These calculated values have been blurred a little, so none is exact

formula & space group & case & method & remark & result \\
\hline
ferroelectric orthorhombic HfO2 & - & Ti_Hf–Si_Hf pair & approximate HSE06 hybrid DFT & Si_Hf–Ti_Hf(-4) may not be converged & transition level above valence band (-3/-4) 4.99 eV \\
CuAu-I ordered In0.5Ga0.5As & - & Si_Ga–C_As pair, ordered alloy phase & approximate HSE06 hybrid DFT & C_As–Si_Ga(0) can rearrange into a lower defect & binding energy (positive if they attract) (C_As(-1) + Si_Ga(+1) → C_As–Si_Ga(0)) 0.64 eV \\
ordered ferroelectric Hf0.5Zr0.5O2 & - & migration of the phosphorus interstitial, q = +5 & approximate r2SCAN meta-GGA & r2SCAN's barrier changed by -0.33 eV from the smaller supercell to the larger, so it may not be converged in the cell's size & migration barrier (along [1 0 0]) 1.37 eV \\
zircon-type HfO4Si & - & migration of the magnesium interstitial, q = +2 & approximate r2SCAN meta-GGA & - & migration barrier (along [0 0 1]) 0.69 eV \\
GaInO4Zn & No. 10 & v_In–Li_Zn pair, ordered alloy phase & approximate HSE06 hybrid DFT & Li_Zn–v_In(0) can rearrange into a lower defect; the host may rearrange around Li_Zn–v_In(0); Li_Zn–v_In can rearrange into a lower defect; the host may rearrange around v_In(0) & binding energy (positive if they attract) (Li_Zn(0) + v_In(0) → Li_Zn–v_In(0)) 1.06 eV \\
bixbyite In2O3 & - & migration of the ruthenium interstitial, q = +4, unpaired electrons: 2 & approximate r2SCAN meta-GGA & The lowest form's or the saddle's largest moves, in the smaller cell and then in HSE06, add up to over 0.8 Å, so HSE06's value is less sure & migration barrier (in all three dimensions) 1.75 eV \\
α-quartz O2Si & No. 154 & Li_i–Hf_Si pair & approximate HSE06 hybrid DFT & the host may rearrange around Hf_Si–Li_i(-1); the host may rearrange around Li_i(-1) & binding energy (positive if they attract) (Hf_Si(0) + Li_i(-1) → Hf_Si–Li_i(-1)) 0.6 eV \\
rock salt MgO & - & Ti_Mg–B_Mg pair & approximate HSE06 hybrid DFT & B_Mg–Ti_Mg can rearrange into a lower defect & transition level above valence band (+3/+2) 3.07 eV \\
hexagonal BN & - & migration of the chromium interstitial, q = +1, unpaired electrons: 5 & approximate r2SCAN meta-GGA & - & migration barrier (within the (0 0 1) plane) 0.07 eV \\
diamond cubic Si & - & Mn_i–Au_Si pair & approximate HSE06 hybrid DFT & - & binding energy (positive if they attract) (Au_Si(-1) + Mn_i(0) → Au_Si–Mn_i(-1)) 2.4 eV \\
A-La2O3 & - & Zr_La–F_O pair & approximate HSE06 hybrid DFT & - & transition level below conduction band (0/-1) 0.48 eV \\
4H-CSi & - & v_C–O_C pair & approximate HSE06 hybrid DFT & - & transition level above valence band (+4/+2) 0.08 eV \\